Estimated by a model fitted to DFT

compound; theory; ideal work of separation (W_sep) [J/m^2]
W2B(101)/TiSb2(101) interface; surrogate r²SCAN+rVV10; 3.54